Machine-learning estimates, not calculations

Q: What does estimated r2SCAN give for migration of interstitial W in ZnTe (space group F-43m) (zinc-blende, charge +2)?
A: The energy barrier for diffusion (excluding formation) is 1.18 eV.

Task: estimate the ML-predicted r2SCAN result for Ti_Zn + V_Zn complex with charge 0 in ZnSe (zinc-blende).
Answer: kinetic barrier to long-range diffusion 1.52 eV

Task: estimate the surrogate r2SCAN result for the Al interstitial in the +1 charge state in ZnO (wurtzite).
Answer: activation energy for migration 1.11 eV

Task: estimate the surrogate HSE06 result for Cu on interstitial sites carrying total charge +2 in 4H-SiC.
Answer: migration barrier 1.37 eV

Q: What does estimated r2SCAN give for interstitial molybdenum diffusion in In2O3 (space group Ia-3) (bixbyite, charge +4)?
A: The long-range migration barrier is 1.69 eV.

Q: What does ML-estimated r2SCAN give for Hf_C + V_C complex with charge 0 in C (space group Fd-3m) (diamond-cubic)?
A: The energy barrier for diffusion (excluding formation) is 9.12 eV.

Q: What does surrogate HSE06 give for migration of interstitial Mn in Y2O3 (space group Ia-3) (bixbyite, charge 0)?
A: The migration enthalpy is 0.71 eV.

Q: What does ML-predicted HSE06 give for Co in interstitial configuration with charge +2 in zinc-blende GaP?
A: The long-range migration barrier is 0.73 eV.

Q: What does ML-r2SCAN give for interstitially diffusing Fe in charge state +2 in ZrO2 (space group P42/nmc) (tetragonal)?
A: The long-range migration barrier is 2.21 eV.

Task: estimate the ML-predicted r2SCAN result for the +3 state of Y(i) in Al2O3 (space group C2/m) (θ-phase).
Answer: kinetic barrier to long-range diffusion 1.35 eV

Task: estimate the ML-estimated r2SCAN result for Mn_Ga bound to a nearest-neighbour Ga vacancy in charge state -1 in zinc-blende GaAs.
Answer: long-range migration barrier 2.16 eV

Task: estimate the ML-predicted r2SCAN result for Lu interstitial, q = +3 in bulk 2H-WS2.
Answer: migration barrier 1.44 eV

Q: What does ML-predicted r2SCAN give for interstitially diffusing O in charge state 0 in AlAs (zinc-blende)?
A: The energy barrier for diffusion (excluding formation) is 2.06 eV.

Q: What does ML-predicted r2SCAN give for interstitial Ru in charge state +2 in HfO2 (space group Pca21) (polar orthorhombic)?
A: The migration barrier is 3.14 eV.